Hg0.5Zn0.5S/AlAs on ZnS(001) / ML-HSE06+SOC (remark: this method failed a lab check) / barrier height for electrons going from Hg$_{0.5}$Zn$_{0.5}$S to AlAs 0.64 eV
Zn0.8125Mg0.1875Te/In0.375Al0.625Sb on InP(001) / ML-HSE06+SOC (remark: this method failed a lab check) / barrier height for electrons going from Zn$_{0.8125}$Mg$_{0.1875}$Te to In$_{0.375}$Al$_{0.625}$Sb -0.41 eV
InP/In0.375Al0.25Ga0.375As on GaAs(001) / ML-HSE06+SOC (remark: this method failed a lab check) / barrier height for electrons going from InP to In$_{0.375}$Al$_{0.25}$Ga$_{0.375}$As 0.09 eV
In$_{0.1875}$Al$_{0.0625}$Ga$_{0.75}$As/In$_x$Ga$_{1-x}$P (x = 0.8125) heterojunction, coherently strained to (001)-oriented GaAs / ML-HSE06+SOC (remark: this method failed a lab check) / barrier height for electrons going from In$_{0.1875}$Al$_{0.0625}$Ga$_{0.75}$As to In$_{0.8125}$Ga$_{0.1875}$P 0.04 eV
In$_{0.8125}$Ga$_{0.1875}$As$_{0.1875}$P$_{0.8125}$/Al$_x$Ga$_{1-x}$As (x = 0.5) heterojunction, coherently strained to (110)-oriented Al$_{0.5625}$Ga$_{0.4375}$Sb / ML-HSE06+SOC (remark: this method failed a lab check) / barrier height for electrons going from In$_{0.8125}$Ga$_{0.1875}$As$_{0.1875}$P$_{0.8125}$ to Al$_{0.5}$Ga$_{0.5}$As 0.28 eV
In$_x$Ga$_{1-x}$As (x = 0.5625)/In$_{0.6875}$Ga$_{0.3125}$As$_{0.3125}$P$_{0.6875}$ heterojunction, coherently strained to (001)-oriented GaAs / ML-HSE06+SOC (remark: this method failed a lab check) / barrier height for electrons going from In$_{0.5625}$Ga$_{0.4375}$As to In$_{0.6875}$Ga$_{0.3125}$As$_{0.3125}$P$_{0.6875}$ 0.24 eV
InAs$_{1-x}$P$_x$ (x = 0.6875)/CdS heterojunction, coherently strained to (110)-oriented GaAs$_{0.3125}$Sb$_{0.6875}$ / ML-HSE06+SOC (remark: this method failed a lab check) / barrier height for electrons going from InAs$_{0.3125}$P$_{0.6875}$ to CdS -0.04 eV
Al$_{0.375}$Ga$_{0.625}$As$_{0.5625}$Sb$_{0.4375}$/In$_x$Al$_{1-x}$Sb (x = 0.0625) heterojunction, coherently strained to (001)-oriented InP / ML-HSE06+SOC (remark: this method failed a lab check) / barrier height for electrons going from Al$_{0.375}$Ga$_{0.625}$As$_{0.5625}$Sb$_{0.4375}$ to In$_{0.0625}$Al$_{0.9375}$Sb 0.05 eV